Calculated results with some random noise added

formula & case & method & fixed-charge binding energy (q = +1) [eV] \\
\hline
monoclinic HfO2 & Lu at a site normally held by Hf directly beside F on the O sublattice & approximate HSE06 & 0.49 \\